Note: every value here is a machine-learned estimate of the named method's result; none was calculated or measured. Some random noise has been added.

Question: For one F atom in an interstitial position at the interface of SiGe(001) with an overlayer of MoIr3 (relaxed from COD 1523680) (remark: an idealized interface), what is the segregation energy (dopant energy at the best interface site minus that inside the semiconductor) in ML-estimated r2SCAN? Answer: -1.41 eV.
Using ML-estimated r2SCAN, we find that the segregation energy (best interface site versus semiconductor bulk, negative values favour pile-up) for interstitial Cl at the boundary between Si(001) and a film of TiCu (remark: an idealized interface) is about -3.7 eV.
If you need the solute segregation energy (energy with the dopant at its preferred interface site less that with it in the semiconductor) for Os on Si(111) with a single Co interstitial at the interface (remark: an idealized interface), ML-estimated r2SCAN gives -2.77 eV.
As for Mg substituting for Si where Au meets Si(110) (remark: an idealized interface), the segregation energy with ML-estimated r2SCAN comes out at about -3.49 eV.
Question: For the Te_Si substitutional defect at the Si(001) face beneath a layer of Zr3Ga2 (remark: an idealized interface), what is the interfacial segregation energy (energy at the preferred interface site, taking the semiconductor interior as zero) in ML-estimated r2SCAN? Answer: -2.7 eV.
We report the ML-estimated r2SCAN segregation energy (energy change on moving the dopant from inside the semiconductor to its most stable interface site) for the Si-on-Ge substitution in the interfacial region of Ti3Cu4/Ge(001) (remark: an idealized interface) as about 0.1 eV.
Result for As substituting for Si located at the SiGe(001)/Hf5Ge3 boundary (remark: an idealized interface), ML-estimated r2SCAN level, interfacial dopant segregation energy: about -1.41 eV.
Method: ML-estimated r2SCAN; property: interfacial segregation energy; structure: the Bi_Si substitutional defect located at the Si(001)/K boundary (remark: an idealized interface); value: -2.18 eV.
The ML-estimated r2SCAN data give the solute segregation energy (energy with the dopant at its preferred interface site less that with it in the semiconductor) for P at a site normally held by Si at the TaRu/Si(111) interface (remark: an idealized interface) as -0.58 eV.
Note that the ML-estimated r2SCAN interface segregation energy (referenced to the dopant inside the semiconductor, negative if the best interface site attracts it) for Zr at an interstitial site at the junction of amorphous Al2Hf2O7 and Si(001) (remark: an idealized interface; a learned potential made the glass) is -2.3 eV.
The ML-estimated r2SCAN data give the dopant segregation energy (positive if the dopant prefers the semiconductor interior to every interface site) for the B interstitial placed at the LaIr2-on-Si(110) interface (remark: an idealized interface) as -3.76 eV.
Within the ML-estimated r2SCAN approximation, the dopant segregation energy (best interface site relative to the semiconductor interior, negative if the interface is preferred) for the Zn_Si substitutional defect at the interface of Si(110) with an overlayer of Mo3Ge (remark: an idealized interface) takes the value -1.8 eV.
